crystal & symmetry & system & theory & remark & result \\
\hline
α-trigermanium tetranitride & - & C substitutional on N (CN) & ML-r2SCAN with HSE06 band edges & further charges may be stable & transition level above valence band (0/-1) 2.21 eV \\
rhombohedral ordered Sr$_{0.5}$Ca$_{0.5}$Sn$_3$ & R$\bar{3}$m, no. 166 & - & ML-r²SCAN & - & plasma frequency 4.36 eV \\
rhombohedral La$_2$ZnSO$_6$ & R$\bar{3}$, no. 148 & - & ML-r2SCAN+U & - & electron effective mass 1.19 electron masses \\
HgHf2S4 & P2/m & - & ML-r²SCAN & - & formation energy -1.53 eV per atom \\
tetragonal TiSb$_2$(110) contact on rock-salt KF(100), lattice match 2 & - & - & ML-r2SCAN+rVV10 with HSE06 band edges & this method failed a lab check & electron barrier 2.98 eV \\
monoclinic InSiSe$_3$ & C2/m, no. 12 & (112) surface plane & ML-r2SCAN+rVV10 & - & surface energy 0.33 J/m² \\
HfTi on Al$_2$O$_3$, with 7 O/nm² at the interface & - & - & ML-r²SCAN & a learned potential made the glass & unrelaxed work of separation 2.51 J/m² \\
monoclinic Zn$_6$Sb$_2$PCl$_3$ & C2/m, no. 12 & - & ML-r2SCAN+rVV10 & - & formation energy -0.55 eV per atom \\